Machine-learning estimates, not calculations

estimated HSE06 gives the first-neighbour pair formed by a single In atom replacing Hf and La on the Hf sublattice in monoclinic HfO2 (space group P21/c) (remark: shallow levels aren't counted) a +1/0 level, VBM-referenced of 0.35 eV. surrogate HSE06 gives Ga on the Al sublattice and substitutional Se on the O site side by side in θ-Al2O3 (remark: shallow levels aren't counted) a thermodynamic charge transition level (+1/0) from the valence band of 1.36 eV.